These calculated values have been blurred a little, so none is exact.

For SnO on BiTeCl (remark: this method failed a lab check: barrier for holes), approximate r2SCAN+rVV10 with HSE06 band edges gives the hole barrier from the bottom layer into the top layer as -0.95 eV.
Here the average segregation energy per defect for the Σ5(310) grain boundary of W doped interstitially with C at site 1 is given by approximate HSE06 (Ansatz, on a learned potential's structure, mesh ang: 24) as about -2.67 eV.
For migration of the F interstitial in bulk 2H-MoS2 (charge state -1) (remark: r2SCAN's barrier changed by -0.11 eV from the smaller supercell to the larger, so it may not be converged in the cell's size), the approximate HSE06 hybrid DFT migration energy for two-dimensional diffusion in the (0 0 1) plane is 1.07 eV.
The approximate r2SCAN+rVV10 with HSE06 band edges value of the hole barrier from the bottom layer into the top layer for a bilayer with PdS2 on top of MoSe2 (remark: this method failed a lab check: barrier for holes) is 0.81 eV.
Modelling the phosphorus impurity in a cavity of the amorphous Ti0.50Si0.50 overlayer at its contact with the silicon substrate (site 3, neighbouring 1 Ti and 4 Si, sample 6) with approximate r2SCAN (VASP, unrelaxed), one finds that the ΔΦBn is 0.14 eV.
Next is Ge migration by the vacancy mechanism in W (Im-3m, bcc, on W's site, paired with a vacancy of W), where approximate r2SCAN meta-GGA puts the solute-vacancy binding energy (positive = attractive) at about 0.57 eV.
System: substitutional B on Si site 1 of plane 3, with 4 Si nearest neighbors, in sample 23 of an amorphous Ti0.50Si0.50 contact to Si; functional: approximate HSE06 + spin-orbit coupling; segregation energy with respect to a bulk site: about -0.7 eV.
Here the ideal work of separation (W_sep) for TaNi2(001) deposited on SiO2(001) [I-42d] (remark: this method failed a lab check: work of separation) is given by approximate r2SCAN+rVV10 as 1.63 J/m².
According to approximate HSE06 hybrid DFT, the change in the band offsets of In0.5Al0.5As relative to InP for a substitutional N impurity (As or P site) at the In0.5Al0.5As/InP(001) interface (1.43×10¹⁴ atoms/cm²) equals -0.03 eV.
According to approximate r2SCAN meta-GGA, the E_bind (V_O (q = 0) + V_O (q = +2) → (V_O–V_O) (q = +2), positive if bound) for a vacancy of O next to a vacancy of O in wurtzite ZnO (P63mc) equals about 0.41 eV.
Going by approximate r2SCAN+rVV10, the separation work for LaGaO3(010) with an In(101) overlayer (remark: this method failed a lab check: a work of adhesion's change between two substrates) should be about 1.58 J/m².
In approximate r2SCAN+rVV10 with HSE06 band edges, the electron barrier from the substrate into the film associated with the cubic GaN(100)/ScAlN2(010) [wurtzite (10-10)] heterointerface is about -1.0 eV.
Applied to Cu(001) on Si2N2O(010) (sinoite structure), approximate r2SCAN+rVV10 with HSE06 band edges gives the Schottky barrier Φn as 4.8 eV.
Q: What is the approximate r2SCAN+rVV10 with HSE06 band edges hole barrier from the film into the substrate for the K3P(10-10)/CdCl2(0001) heterointerface? A: 4.62 eV.
Modelling Pna21 LiB3O5(100) on Fd-3m C(110) with approximate r2SCAN+rVV10 with HSE06 band edges, one finds that the electron barrier from the substrate into the film is about -1.03 eV.
Next is migration of the Ag interstitial in ordered zinc-blende In0.5Ga0.5As (charge state +1), where approximate HSE06 hybrid DFT puts the migration barrier for 3D percolation at about 0.61 eV.
As for the (V_O + V_O) complex in bixbyite In2O3 (#206), the E_bind (V_O (q = +1) + V_O (q = +1) → (V_O–V_O) (q = +2), positive if bound) with approximate HSE06 hybrid DFT comes out at 0.98 eV.
This section concerns the (Si_Al + Ga_Al) complex in corundum (Al2O3) (remark: some electrons of Ga_Al–Si_Al(-3) may be the host's own), whose metastable (-2/-3) charge transition level above the VBM in approximate HSE06 hybrid DFT is 6.87 eV.
